A fitted model's guesses for possibly hypothetical materials (not calculations):

| crystal | space group | system | functional | remark | trap level Et − Ev (0/+) [eV] |
|---|---|---|---|---|---|
| ZnCd4Te5 | R3m | Al-on-Zn substitution | ML-HSE06 | further charges may be stable | 1.6 |